Learned estimates of DFT results for known or invented materials (not first-principles results):

formula & symmetry & theory & cohesive energy [eV/atom] \\
\hline
Au2W3Pd5 & P-6m2, #187 & ML-r²SCAN & 5.17 \\
BaMg2ZnAs & C2/c, #15 & ML-r²SCAN & 2.52 \\
CaCdBi2O5 & Imm2, #44 & ML-r²SCAN & 4.09 \\
KAg2PaS4 & P2/m, #10 & ML-r²SCAN & 4.23 \\
Cs2SnF6 & P-3m1, #164 & ML-r²SCAN & 4.12 \\
ZnVC2 & Fm-3m, #225 & ML-r²SCAN & 5.02 \\
CaZnO2 & Pnma & ML-r²SCAN & 4.69 \\
Cs3Nd2CdBiTe7 & P-1, #2 & ML-r²SCAN+rVV10 & 3.54 \\
Mo5B4 & P42/n & ML-r²SCAN & 6.31 \\
Ca5O4 & C2/m, #12 & ML-r²SCAN+rVV10 & 5.37 \\
Li2B2Sb2Mo2S5 & R3, #146 & ML-r²SCAN+rVV10 & 4.53 \\
BaRu4O8 & P-6m2 & ML-r²SCAN & 5.22 \\
Ga2NbVTe6 & P-1, #2 & ML-r²SCAN+rVV10 & 3.69 \\
Ca2BiAmO6 & C2/m, #12 & ML-r²SCAN & 5.10 \\
Na3AsS4 & I-43m, #217 & ML-r²SCAN & 3.16 \\
CoPd5P & P4/mmm, #123 & ML-r²SCAN & 4.39 \\
PdCl2 & R-3m, #166 & ML-r²SCAN+rVV10 & 2.99 \\
Sb2SO6 & Pnnm, #58 & ML-r²SCAN & 4.15 \\
Se2BiSb & P4/mmm, #123 & ML-r²SCAN & 2.65 \\
Nb2WSeS5 & Cm, #8 & ML-r²SCAN+rVV10 & 5.56 \\
TiSnO3 & Pm-3m, #221 & ML-r²SCAN & 5.67 \\
TlBr3 & C2/m, #12 & ML-r²SCAN+rVV10 & 2.23 \\
CsScHf2N4 & R-3m, #166 & ML-r²SCAN & 6.25 \\
Mg14Zr8ScCu3Ag7 & P4/mmm, #123 & ML-r²SCAN & 3.29 \\
Y2MgCu3 & P-3m1, #164 & ML-r²SCAN & 3.79 \\
Sr2ScPdIn & Cmmm, #65 & ML-r²SCAN & 3.33 \\
HfTiTaC2N & P6_3mc, #186 & ML-r²SCAN & 7.71 \\
KTlTiO3 & Pbcm, #57 & ML-r²SCAN & 5.05 \\
Nd3GeO5N & Cmc2_1, #36 & ML-r²SCAN & 6.40 \\
Al5As3S3 & Pmc2_1, #26 & ML-r²SCAN+rVV10 & 4.23 \\
Sc3PdBa2Cu2In & Amm2, #38 & ML-r²SCAN & 3.66 \\
HfZr7SiN6 & Amm2, #38 & ML-r²SCAN & 6.99 \\